# Output of a DFT surrogate for real and hypothetical materials (not simulated directly)

According to ML-DFT (r2SCAN), tetragonal Cu₃Ir₂Pd₃Si₂Zr₁₀ in P4/nmm has a Debye sound velocity vD of 2.8 km s⁻¹.

According to ML-r2SCAN+rVV10, monoclinic O₆SeTi₂Tl₆ in C2/m has a Debye sound velocity vD of 1.3 km s⁻¹.

At the ML-DFT (r2SCAN) level, orthorhombic Mg₄Nb₂WZr₂ in Immm shows a Debye sound velocity vD of 2.9 km s⁻¹.

According to ML-DFT (r2SCAN), monoclinic CoMn₆Zn in C2/m has a Debye sound velocity vD of 3.3 km s⁻¹.

At the ML-DFT (r2SCAN) level, hexagonal CrGeTa in P6̄2m shows a Debye sound velocity vD of 3.2 km s⁻¹.

At the ML-DFT (r2SCAN) level, trigonal Co₂Ga₂LaMg in P3̄m1 shows a Debye sound velocity vD of 3.0 km s⁻¹.

According to ML-DFT (r2SCAN), tetragonal Pt₄Zn₅ in I4/mmm has a Debye sound velocity vD of 2.3 km s⁻¹.

At the ML-r2SCAN+rVV10 level, orthorhombic As₉Br₇Cd₆S in Pmma shows a Debye sound velocity vD of 1.7 km s⁻¹.

At the ML-DFT (r2SCAN) level, orthorhombic NTiY in Pnna shows a Debye sound velocity vD of 3.8 km s⁻¹.

At the ML-DFT (r2SCAN) level, tetragonal GaHf₂Ru₃ in P4/mmm shows a Debye sound velocity vD of 3.2 km s⁻¹.

According to ML-DFT (r2SCAN), monoclinic Ag₃Al₉Cu₆La₁₄Pt₂ in Cm has a Debye sound velocity vD of 2.2 km s⁻¹.

According to ML-DFT (r2SCAN), tetragonal O₄PRbZn in I4̄ has a Debye sound velocity vD of 2.5 km s⁻¹.

At the ML-r2SCAN+U level, triclinic As₂CaFeO₈ in P1̄ shows a Debye sound velocity vD of 3.3 km s⁻¹.

According to ML-r2SCAN+rVV10, trigonal Ga₇Ge₈S₂₄Sc in P3̄1m has a Debye sound velocity vD of 2.6 km s⁻¹.

At the ML-DFT (r2SCAN) level, tetragonal Mo₂Pd₅Rh₅Y₈ in I4mm shows a Debye sound velocity vD of 2.5 km s⁻¹.

According to ML-DFT (r2SCAN), Ni2Cu2Zn in C2/m has a Debye sound velocity vD of 2.9 km s⁻¹.

According to ML-DFT (r2SCAN), orthorhombic ordered Hf₀.₅Zr₀.₅AlIn in Imm2 has a Debye sound velocity vD of 3.3 km s⁻¹.

At the ML-r2SCAN+rVV10 level, tetragonal Hg₄Se₁₂Si₃Zn₂ in I4̄2m shows a Debye sound velocity vD of 1.9 km s⁻¹.

According to ML-DFT (r2SCAN), Sr3In2Ga3N7 in C2/m has a Debye sound velocity vD of 3.6 km s⁻¹.

At the ML-DFT (r2SCAN) level, cubic AgBa₁₂Co₆ in Im3̄ shows a Debye sound velocity vD of 1.4 km s⁻¹.

According to ML-DFT (r2SCAN), rhombohedral AsCsF₆ in R3̄ has a Debye sound velocity vD of 1.4 km s⁻¹.

According to ML-DFT (r2SCAN), orthorhombic GeIr₆Zn₅ in Cmmm has a Debye sound velocity vD of 2.8 km s⁻¹.

According to ML-DFT (r2SCAN), Y12Hf8Al15Co2Rh3 in Pmm2 has a Debye sound velocity vD of 3.1 km s⁻¹.

According to ML-r2SCAN+rVV10, orthorhombic InSe₃Sn₂ in Immm has a Debye sound velocity vD of 2.2 km s⁻¹.